Rough figures, taken from calculations and perturbed at random.

The approximate r²SCAN with HSE06 band edges data give the Φ_Bn for the GaAs(001)/Mo8P5 interface (remark: this method failed its lab check) as about 0.46 eV.
The approximate r²SCAN with HSE06 band edges value of the Φ_Bn for the diamond(001)/VGe2 interface (remark: this method failed its lab check) is about 3.91 eV.
According to approximate r²SCAN with HSE06 band edges, the Φ_Bn for MoIr on ZnO(0001) (remark: this method failed its lab check) equals about 0.76 eV.
The approximate r²SCAN with HSE06 band edges functional places the Φ_Bn for the Si(110)/Ta3Au interface (remark: this method failed its lab check) at 0.18 eV.
In the case of Re on Ge(111), the Φ_Bn from approximate r²SCAN with HSE06 band edges is 0.82 eV.
Approximate r²SCAN with HSE06 band edges puts the Φ_Bn for the 4H-SiC(0001)/MgIn interface (remark: this method failed its lab check) at about 1.6 eV.
As for the AlGaN2(10-10)/Zr2Si interface (remark: this method failed its lab check), the Φ_Bn with approximate r²SCAN with HSE06 band edges comes out at about 1.7 eV.
Estimated Φ_Bn for a film of TiSi(001) on ZnGeN2(100) (remark: this method failed a lab check: a barrier's change between two metals on one substrate) (approximate r²SCAN+rVV10 with HSE06 band edges): 1.5 eV.
System: W5Si3 on c-BN(001) (remark: this method failed its lab check); functional: approximate r²SCAN with HSE06 band edges; Φ_Bn: about 2.79 eV.
